Learned estimates of DFT results for known or invented materials

Calculations on TaMnO4 in Cmmm, orthorhombic with ML-r²SCAN+U yield a phonon free energy at 200 K of 59.4 meV/atom.